Properties predicted by machine learning:

## In3AlN4 [Cm], neutral In vacancy, In-rich
ML-r2SCAN meta-GGA results
defect formation enthalpy ΔH_f: 5.3 eV